- Na6Sb3O2 [No. 139]: ML-r²SCAN+rVV10 elastic constant (C12) 30 GPa
- CoSi3Se3 [P21]: ML-r2SCAN meta-GGA hole polaron mass 1.16 m_e